Surrogate-model predictions

- Ba3SnO(100)/ZrSe2(0001) interface: estimated r²SCAN+rVV10 (remark: this method failed a lab check: work of separation) work per unit area to separate the interface into two free surfaces 1.5 J m-2
- P4/nmm CuMnAs(100) on Pm-3m MgAu(100): estimated r²SCAN+rVV10 work per unit area to separate the interface into two free surfaces 2 J m-2
- Nb4N5(100)/Fe(110) interface: estimated r²SCAN+rVV10 work per unit area to separate the interface into two free surfaces 2.8 J m-2
- RhSi(110)/Pd(110) interface: estimated r²SCAN+rVV10 work per unit area to separate the interface into two free surfaces 4.2 J m-2
- HfGeTe4(010)/SrF2(110) interface: estimated r²SCAN+rVV10 work per unit area to separate the interface into two free surfaces 0.2 J m-2
- ScAl3(110)/ZrB2(10-11) interface: estimated r²SCAN+rVV10 work per unit area to separate the interface into two free surfaces 2.8 J m-2
- HfRu(110)/TiO2(110) (P4_2/mnm) interface: estimated r²SCAN+rVV10 (remark: this method failed a lab check: work of separation) work per unit area to separate the interface into two free surfaces 2.7 J m-2
- ZrW2(110)/VTc(100) interface: estimated r²SCAN+rVV10 work per unit area to separate the interface into two free surfaces 5.8 J m-2
- Re(10-10)/Zr5Al3C(10-11) interface: estimated r²SCAN+rVV10 work per unit area to separate the interface into two free surfaces 4.6 J m-2
- I4/mcm W5Si3(100) on Im-3m Nb(110): estimated r²SCAN+rVV10 work per unit area to separate the interface into two free surfaces 3.5 J m-2
- LiGa(111)/Ar(111) interface: estimated r²SCAN+rVV10 (remark: this method failed a lab check: work of separation) work per unit area to separate the interface into two free surfaces 0.1 J m-2
- TaIrTe4(001)/Nb4AlC3(0001) interface: estimated r²SCAN+rVV10 work per unit area to separate the interface into two free surfaces 1.7 J m-2
- SnO(001)/Cs2TeBr6(100) interface: estimated r²SCAN+rVV10 work per unit area to separate the interface into two free surfaces 0.2 J m-2
- Pm-3m MgAu(111) on P4/nmm LaOCl(001): estimated r²SCAN+rVV10 (remark: this method failed a lab check: work of separation) work per unit area to separate the interface into two free surfaces 0.4 J m-2
- interface between Au(111) and TiSi-terminated Ti5Si3(10−11): estimated r²SCAN+rVV10 (remark: this method has passed no lab check, and failed one on pairs that react) reversible work per unit area to separate the interface into two free surfaces 3.1 J m-2
- YbPd(110)/GaSb(100) interface: estimated r²SCAN+rVV10 (remark: this method failed a lab check: work of separation) work per unit area to separate the interface into two free surfaces 1.8 J m-2
- Ti5Si3(0001)/Ti2O(0001) interface: estimated r²SCAN+rVV10 work per unit area to separate the interface into two free surfaces 4.3 J m-2
- Fm-3m Al(100) on P3m1 CuScS2(11-20): estimated r²SCAN+rVV10 (remark: this method failed a lab check: work of separation) work per unit area to separate the interface into two free surfaces 0.9 J m-2
- YPt3(100)/RbAgO(110) interface: estimated r²SCAN+rVV10 (remark: this method failed a lab check: work of separation) work per unit area to separate the interface into two free surfaces 1.2 J m-2
- K(110) on Pt-ended PtCoO2(0001) (delafossite structure): estimated r²SCAN+rVV10 (remark: this method has passed no lab check, and failed one on pairs that react) reversible work per unit area to separate the interface into two free surfaces 1.8 J m-2
- Os(0001) on Sr-ended SrMoO3(001) (cubic perovskite structure): estimated r²SCAN+rVV10 (remark: this method has passed no lab check, and failed one on pairs that react) reversible work per unit area to separate the interface into two free surfaces 1.4 J m-2
- Pm-3m PrHg(100) on P6/mmm NbB2(0001): estimated r²SCAN+rVV10 work per unit area to separate the interface into two free surfaces 3.8 J m-2
- I4/mmm TiH2(101) on I-42d ZnCN2(110): estimated r²SCAN+rVV10 (remark: this method failed a lab check: work of separation) work per unit area to separate the interface into two free surfaces 0.8 J m-2
- PdSb2(110)/ZrTe(10-11) interface: estimated r²SCAN+rVV10 work per unit area to separate the interface into two free surfaces 2.2 J m-2
- PdSi(011)/trigonal SiO2(10-10) interface: estimated r²SCAN+rVV10 (remark: this method failed a lab check: work of separation) work per unit area to separate the interface into two free surfaces 2.5 J m-2
- P21/c Pd7Se2(001) on Pnnm Pd2B(101): estimated r²SCAN+rVV10 work per unit area to separate the interface into two free surfaces 3 J m-2
- KNdTe2(10-11)/Sc2Te3(001) interface: estimated r²SCAN+rVV10 work per unit area to separate the interface into two free surfaces 0.4 J m-2
- Tl(0001)/RuP2(010) interface: estimated r²SCAN+rVV10 (remark: this method failed a lab check: work of separation) work per unit area to separate the interface into two free surfaces 1.2 J m-2
- CoSi2(110)/LaRh2(100) interface: estimated r²SCAN+rVV10 work per unit area to separate the interface into two free surfaces 3.7 J m-2
- Fm-3m Pd(110) on P-3m1 PdTe2(0001): estimated r²SCAN+rVV10 work per unit area to separate the interface into two free surfaces 2.5 J m-2
- RuAl(110) on NaTaO3(010) (orthorhombic perovskite structure): estimated r²SCAN+rVV10 (remark: this method failed a lab check: a work of adhesion's change between two substrates) reversible work per unit area to separate the interface into two free surfaces 0.8 J m-2
- Cmcm Pd3S(001) on I-42d CuGaS2(110): estimated r²SCAN+rVV10 (remark: this method failed a lab check: work of separation) work per unit area to separate the interface into two free surfaces 1.4 J m-2